# ML estimates for possibly hypothetical materials

Task: estimate the ML-r2SCAN result for amorphous ZrO2 covered by Sn3Au (remark: a learned potential made the glass).
Answer: work of separation with slabs frozen at the interface geometry 0.47 J m-2

Q: What does ML-r2SCAN give for amorphous HfSiO4 covered by Au3Tl (remark: a learned potential made the glass)?
A: The work of separation with slabs frozen at the interface geometry is 0.27 J m-2.

Task: estimate the ML-r2SCAN result for HfPd on amorphous ZrO2 with 2 O/nm² between them (remark: a learned potential made the glass).
Answer: work of separation with slabs frozen at the interface geometry 4.15 J m-2

Q: What does ML-r2SCAN give for crystalline Nb3YC4 on amorphous HfO2 (remark: a learned potential made the glass)?
A: The work of separation with slabs frozen at the interface geometry is 2.08 J m-2.